A fitted model's guesses for real and hypothetical materials (not calculations).

Task: estimate the ML-DFT-r2SCAN result for SrLa₅Al₆ (Immm, no. 71).
Answer: volume-normalized absorption cross section of a small nanosphere in water (400–700 nm) 14.3 μm²/μm³

Q: What does ML-DFT-r2SCAN give for LaPd2As (R-3m)?
A: The imaginary part of the dielectric constant due to interband transitions at 1.25 eV is 18.0.

Task: estimate the ML-r²SCAN+rVV10 result for BaErAgSe₃ (Cmcm, no. 63) (temperature: 300 K).
Answer: lattice thermal diffusivity (D_lat) 1.17 mm²/s

Task: estimate the ML-r²SCAN+rVV10 with HSE06 band edges result for Pm-3m LaB6(111) on R-3 CaPdF6(01-12) (remark: this method failed a lab check).
Answer: Schottky barrier height for holes 3.51 eV

Task: estimate the ML-DFT-r2SCAN result for TiNiP (P6₃/mmc, no. 194).
Answer: bulk modulus −V(∂P/∂V) 191 GPa

Q: What does ML-r²SCAN+rVV10 give for Ca₄TeSe₂S (R-3m, no. 166)?
A: The K/G is 1.47.

Task: estimate the ML-DFT-r2SCAN result for Sr₁₂Mg₃₆Al₂₂Rh₃ (Pnnn, no. 48).
Answer: reflection dip wavelength λ_dip 578 nm

Q: What does ML-r²SCAN + SOC give for Ge₁₄H₂₈C₁₄SBr₂N (P-1, no. 2)?
A: The r2SCAN+SOC band gap is 1.90 eV.